| Crystal | Space group | Case | Method | Formation energy E_f [eV] |
|---|---|---|---|---|
| triclinic N5Ti3Y | #2 | point defect Vac(N)⁰, N-rich | ML-r²SCAN | 1.71 |